Surrogate-model predictions

We ran ML-r²SCAN+rVV10 on monoclinic Ta6S(100) on cubic Nb3Ge(110) and found that its work of separation is 4.29 J/m². When CsCl-type YAg(111) on rhombohedral SrCN2(11-20) is calculated with ML-r²SCAN+rVV10 (remark: this method failed a lab check: work of separation), the work of separation is 1.12 J/m². When Hf(0001) in contact with SrSnO3(001) (orthorhombic perovskite structure) is calculated with ML-r²SCAN+rVV10 (remark: this method failed a lab check: a work of adhesion's change between two substrates), the work of separation is 4.68 J/m². When P42/mnm RuO2(110) on Fm-3m KI(100) is calculated with ML-r²SCAN+rVV10 (remark: this method failed a lab check: work of separation), the work of separation is 0.59 J/m². We ran ML-r²SCAN+rVV10 on ζ-Fe2N-type W2C(101) on rhombohedral Y2C(0001) and found that its work of separation is 3.32 J/m². We ran ML-r²SCAN+rVV10 on Co(0001) on NbN(001) (rock salt structure) (remark: this method has passed no lab check, and failed one on pairs that react) and found that its work of separation is 3.07 J/m². We ran ML-r²SCAN+rVV10 on tetragonal K2PdCl4(001) on SiO2(110) [I-42d] and found that its work of separation is 0.64 J/m². When rhombohedral ZnPtF6(01-12) on rhombohedral AgScO2(0001) is calculated with ML-r²SCAN+rVV10, the work of separation is 0.7 J/m². We ran ML-r²SCAN+rVV10 on I-4 ZnIn2Se4(100) on Fdd2 Sr3P4(110) and found that its work of separation is 1.04 J/m². We ran ML-r²SCAN+rVV10 on body-centered cubic Nb(110) on trigonal Tm2O2S(0001) (remark: this method failed a lab check: work of separation) and found that its work of separation is 2.34 J/m². When cubic MgAg(110) on hexagonal Zn(0001) is calculated with ML-r²SCAN+rVV10, the work of separation is 1.51 J/m². When Pm-3m SrMg(100) on I-4 ZnIn2Se4(001) is calculated with ML-r²SCAN+rVV10 (remark: this method failed a lab check: work of separation), the work of separation is 2.21 J/m². We ran ML-r²SCAN+rVV10 on cubic Laves phase MgCu2(111) on rhombohedral Bi2Te3(0001) (remark: this method failed a lab check: work of separation) and found that its work of separation is 1.07 J/m². We ran ML-r²SCAN+rVV10 on orthorhombic ZrPtGe(100) on cubic ScPt(110) and found that its work of separation is 2.9 J/m². We ran ML-r²SCAN+rVV10 on I4/mmm Pt2Si(112) on Pm-3m TaIr3(100) and found that its work of separation is 4.59 J/m². When Ibam SiSe2(010) on Fddd Sc2Te3(001) is calculated with ML-r²SCAN+rVV10, the work of separation is 0.23 J/m². We ran ML-r²SCAN+rVV10 on Fm-3m Al(111) on I4/mmm Ca4As2O(001) (remark: this method failed a lab check: work of separation) and found that its work of separation is 0.96 J/m². We ran ML-r²SCAN+rVV10 on I4/mcm V5Si3(101) on Im-3m Nb(110) and found that its work of separation is 4.4 J/m². When orthorhombic LaScO3(100) on cubic KBr(110) is calculated with ML-r²SCAN+rVV10, the work of separation is 0.51 J/m². We ran ML-r²SCAN+rVV10 on orthorhombic PtGe(001) on hexagonal Hf(0001) and found that its work of separation is 3.85 J/m². When cubic Ca(100) on hexagonal Si3N4(10-10) is calculated with ML-r²SCAN+rVV10 (remark: this method failed a lab check: work of separation), the work of separation is 2.79 J/m². We ran ML-r²SCAN+rVV10 on orthorhombic RuB2(001) on cubic antiperovskite Na3OCl(100) (remark: this method failed a lab check: work of separation) and found that its work of separation is 1.81 J/m². We ran ML-r²SCAN+rVV10 on CuPd(110) in contact with Ti2N(101) (anti-rutile structure) (remark: this method has passed no lab check, and failed one on pairs that react) and found that its work of separation is 3.47 J/m². When Pm-3n V3Sn(100) on I41/amd MoB(001) is calculated with ML-r²SCAN+rVV10, the work of separation is 4.08 J/m².